Pu₄AlV₃O₁₂ (P-1)
functional: ML-r2SCAN+U and HSE06
static permittivity: 22

ordered Na₅SbMo₀.₅W₀.₅Se₈ (C2), H at an interstitial site (Hᵢ)
functional: ML-hybrid DFT (HSE06)
remark: further charges may be stable
transition level above valence band (+1/0): 1.2 eV

Cu₃NiV₄O₁₄ (P1)
functional: ML-DFT (r2SCAN)
mean electron mass: 9 m_e

Li₂Y₃ErB₂N₂O₇ (P-4m2)
functional: ML-DFT (r2SCAN)
electronic permittivity by r2SCAN: 4.2

BaSi(VO₄)₂ (R-3)
functional: ML-DFT (r2SCAN)
bulk modulus: 62 GPa

crystalline TaAlHf₂ deposited on ZrO₂, interfacial oxygen 4.5 nm⁻²
functional: ML-DFT (r2SCAN)
remark: a learned potential made the glass
unrelaxed work of separation: 3.7 J/m²

AgScTe₂ (R-3m)
functional: ML-DFT (r2SCAN)
hole mass: 0.26 m_e

YAlTe3 (Pnma), Ge on Al's site
functional: an ML model of the study of a defect (r2SCAN, against HSE06's band edges)
remark: further charges may be stable
defect's formation energy in mid-gap, under the growth that favours it: 0.6 eV

film of Al₄CO₄(010) on MoSe₂(0001)
functional: ML-r2SCAN+rVV10 with HSE06 band edges
valence offset (film less substrate): -3.0 eV

a-BPYOx (B:P:Y = 49:34:17)
functional: ML-r2SCAN+rVV10
remark: a learned potential made the glass
Young's modulus: 55 GPa

Y₁₂Co₅Bi (Immm)
functional: ML-DFT (r2SCAN)
plasma frequency: 1.4 eV

AuSn₄Se₂S (P3)
functional: ML-r2SCAN+rVV10
bulk modulus: 41 GPa

CaCuP₂O₇(010) surface (P2₁/c), from the bulk band edges
functional: ML-r2SCAN+U
ionization energy: 7.1 eV

In₀.₁₈₇₅Al₀.₇₅Ga₀.₀₆₂₅As–GaAs₀.₇₅P₀.₂₅ heterointerface, coherently strained to (001)-oriented GaAs
functional: ML-HSE06 + spin-orbit coupling
remark: this method failed a lab check
electron barrier from the first layer into the second: 0.0 eV

Tl2PbNpTe4 (P2/m)
functional: ML-r2SCAN+rVV10
hole mass: 0.4 m_e

InGa₂N₃ (Cmc2₁), Hf-for-In substitution (Hf_In)
functional: ML-hybrid DFT (HSE06)
remark: further charges may be stable
transition level above valence band (+1/0): 2.2 eV

HgPb₃(100) surface (Pm-3m)
functional: ML-DFT (r2SCAN)
surface energy: 0.3 J/m2

Ti₂₁Al₃V₇C₂₃ (Imm2)
functional: ML-DFT (r2SCAN)
bulk modulus: 221 GPa

AgCu₃S₂(0001) surface (P-3m1), from the bulk band edges
functional: ML-r2SCAN+rVV10
ionization energy: 4.9 eV

Rb₂KZrOF₅(211) surface (I4mm)
functional: ML-DFT (r2SCAN)
surface energy: 0.4 J/m2

Ru₂AlSn (Fm-3m)
functional: ML-DFT (r2SCAN)
plasma frequency: 6.3 eV

P63/mmc La(0001) on Cmc21 Gd3GaO6(110)
functional: ML-r2SCAN+rVV10 with HSE06 band edges
remark: this method failed a lab check; 4f levels left out
electron barrier: 1.1 eV

LiHg₂AlTe₄ (I-42m), missing Li atom (v_Li), Δμ at the growth limit of lowest defect ΔH_f
functional: ML-r2SCAN+rVV10 with HSE06 band edges
remark: further charges may be stable
formation energy with Fermi level in mid gap: 0.3 eV

ScZrSb(001) surface (P4/nmm)
functional: ML-DFT (r2SCAN)
surface energy: 0.9 J/m2

I4/mmm Sr4P2O(001) on Pn-3m Cu2O(110)
functional: ML-r2SCAN+rVV10 with HSE06 band edges
valence offset (film less substrate): 0.6 eV

a-Si–As–Sb (38 at.% Si, 32 at.% As and 30 at.% Sb)
functional: ML-r2SCAN with HSE06's shift
remark: a learned potential made the glass; this method failed a lab check
predicted Tauc gap: 0.6 eV

amorphous Ni51Ga49 at 2.854 g/cm³
functional: ML-r2SCAN+rVV10
remark: a learned potential made the glass
formation energy: -0.1 eV/atom

Mo4NSi3 (P63/mmc), (10-12) surface
functional: ML-DFT-PBEsol
work function: 4.4 eV

BaSn₃S₄(201) surface (P2₁/m)
functional: ML-r2SCAN+rVV10
ionization energy: 4.4 eV

Rb₂CsPO₄ (Cmc2₁)
functional: ML-DFT (r2SCAN)
hole mass: 10 m_e

Sr₅Sn₂P₆ (C2/m), interchange of one Sr atom and one Sn atom, charge: 0
functional: ML-DFT (r2SCAN)
energy to exchange two nearby atoms: 2.6 eV

AgNbO₃–Ba₀.₅Ca₀.₅Hf₀.₂₅Ti₀.₇₅O₃ heterointerface, coherently strained to (001)-oriented Sr₀.₅Ca₀.₅SnO₃
functional: an ML model of a dielectric-dependent hybrid + spin-orbit coupling
remark: this method failed a lab check
hole barrier from the first layer into the second: 0.8 eV